Surrogate-model predictions for known or invented materials:

* Pd2HfSb in P63/mmc, (10-14) surface: ML-RPBE RPBE-calculated adsorption energy E_ads for CO -1.08 eV
* BaLaPd2As2 in P-3m1: ML-HSE06 predicted band gap Eg 0.00 eV
* gallium nitride channel with an a-Al0.5Dy0.5O0.91N0.39 dielectric: ML-r2SCAN with hybrid band edges (remark: a learned potential made the glass; this method failed a lab check; 4f levels left out) conduction band discontinuity (barrier for electrons) 1.37 eV
* Na2Li4Te3 in Pbca, at 300 K: ML-r2SCAN+rVV10 lattice thermal conductivity without isotope scattering 1.08 W/m·K
* ScV3 in Pm-3m, (111) surface: ML-r²SCAN surface energy 1.67 J m⁻²
* tin dioxide (110) [P42/mnm] covered by YAg (100) [Pm-3m]: ML-r2SCAN+rVV10 with HSE06 band edges (remark: this method failed a lab check) n-type Schottky barrier height -0.71 eV
* Pd6InGe in P4/mmm: ML-r²SCAN plasma frequency ωp 3.95 eV
* BeZnSi2P4 in I-4, Co dopant on a Zn site: ML-HSE06 (remark: further charges may be stable) charge-state transition level (1+/0) referenced to the VBM 0.04 eV
* Hf32MgSc7 in P63/mcm: ML-r²SCAN modulus of rigidity 57 GPa
* (As4SbS2)(As4S3) in P1: an ML model of an optimally tuned hybrid with spin-orbit coupling predicted band gap Eg 1.78 eV
* CuZn2GaSe4 in P-42m, temperature: 300: ML-r2SCAN+rVV10 average lattice thermal conductivity κL at 300 K without isotope scattering (Boltzmann transport equation, r2SCAN) 10.1 W/m·K
* interface between largely disordered IrTi and a-Al2O3: ML-r²SCAN (remark: a learned potential made the glass) work of adhesion Wad for rigid separation 3.75 J m⁻²